A machine-learned model estimated all of the following values to approximate the stated functional; they are not calculations or measurements. Some random noise has been added.

Checked the surrogate r2SCAN best-site segregation energy for a single Cl interstitial sitting between the Li film and the Si (001) surface (remark: an idealized interface) and got -5.7 eV.
We consider interstitial Sc sitting between the ZrOs film and the Si (001) surface (remark: an idealized interface), for which the surrogate r2SCAN segregation energy per dopant atom is about -2.0 eV.
Density functional theory with surrogate r2SCAN puts the segregation energy per atom (most stable interface position minus a position inside the semiconductor) for substitutional Se at the interface of Si (001) with an overlayer of a-Lu0.8Ti0.2O1.6 (remark: an idealized interface; a learned potential made the glass) at -1.35 eV.
Going by surrogate r2SCAN, the best-site segregation energy (interface minus semiconductor interior) for one W atom in an interstitial position at the boundary between Si (110) and a film of Zn (remark: an idealized interface) should be about -2.2 eV.
For an extra H atom between lattice sites at the interface between Ti3Rh5 and Si (110) (remark: an idealized interface), the segregation energy (best interface site versus semiconductor bulk, negative values favour pile-up) at the surrogate r2SCAN level of theory is -1.3 eV.
Within the surrogate r2SCAN approximation, the interface segregation energy for an extra vanadium atom between lattice sites at the HfRu/Si (110) interface (remark: an idealized interface) takes the value -2.74 eV.
Going by surrogate r2SCAN, the segregation energy (best interface site versus semiconductor bulk, negative values favour pile-up) for W on Si (111) with a substitutional Ge atom at the interface (remark: an idealized interface) should be 0.33 eV.
The surrogate r2SCAN result for the segregation energy (dopant energy at the best interface site minus that inside the semiconductor) of C substituting for Si in the interfacial region of PdCu3/Si (110) (remark: an idealized interface) is -0.5 eV.
